Crystal  Functional  Remark  Electron barrier from the first layer into the second [eV]
β-(Al0.75In0.25)2O3/β-AlGaO3 heterojunction, pseudomorphic on β-Al0.75Ga1.25O3(010)  an ML model of a dielectric-dependent hybrid+SOC  this method failed a lab check  0.38
SrSnO3/K0.5Na0.5NbO3 on BaTi0.25Ge0.75O3(001)  an ML model of a dielectric-dependent hybrid+SOC  this method failed a lab check  -0.94
β-(Al0.125Ga0.875)2O3/β-Al0.5In0.5GaO3 heterojunction, pseudomorphic on β-AlIn0.25Ga0.75O3(010)  an ML model of a dielectric-dependent hybrid+SOC  this method failed a lab check  -0.38
K0.5Li0.5TaO3/lanthanum yttrium oxide heterojunction, pseudomorphic on Ba0.5Ca0.5TiO3(001)  an ML model of a dielectric-dependent hybrid+SOC  this method failed a lab check  2.91